Estimates, from a fitted model

Just to confirm, the room-temperature ML-estimated thermal conductivity of SrGe5 is 5.6 W/mK.

The tabulated ML-estimated thermal conductivity of Ag9 Rb1 Se5 is 0.491 W/(m K).

The ML-estimated thermal conductivity exhibited by Cu1 Hg1 I1 Se1 is 0.00181 W/(cm K).